Br4RbTl [No. 88] | ML-r2SCAN+rVV10 shifted to the HSE06 gap | real part of the refractive index for E ∥ c at 589 nm 2.01
Al4As4CdSe [No. 44] | ML-r2SCAN+rVV10 shifted to the HSE06 gap | real part of the refractive index for E ∥ c at 589 nm 3.07